| Formula | Space group | System | Functional | Remark | Result |
|---|---|---|---|---|---|
| Am3SbO3 | C2/m, no. 12 | - | ML-HSE06 | - | estimated VBM–CBM gap 0.00 eV |
| amorphous Si62H38 at 1.790 g/cm³ | - | - | ML-r2SCAN+rVV10 | a learned potential made the glass | formation energy 0.19 eV/atom |
| MgS | P3_221, no. 154 | vacancy-mediated magnesium self-diffusion, ion charge: 2, path: the easiest | ML-r2SCAN+rVV10 on a learned potential's paths | - | migration barrier 0.56 eV |
| InGaP2 | P-4m2, no. 115 | native gallium interstitial (Ga_i) | ML-r2SCAN with HSE06 band edges | further charges may be stable | ε(+1/0) − Ev 1.79 eV |